Estimates, from a fitted model

Columns: ML-estimated smallest direct gap [eV]; ML-estimated incompressibility [GPa]; ML-estimated Debye temperature [K]
CsCoSbS4, 1.81 20.1 180
In2Zn2SeS4, 1.84 55 254
SnBa2KO4Cl, 4.85 55 278
Mn3Mg2O8, 2.85 161 620
KCuAsO4, 2.77 43.4 318
BiSeCl (bismuth selenide chloride), 1.74 30.0 149
K3Tb2LaTe6 (potassium terbium lanthanum telluride) (C2/m, monoclinic), 2.46 28.1 180
Mn0.9604Sr0.0196Fe2.01O4 (manganese strontium iron oxide), 1.59 159 508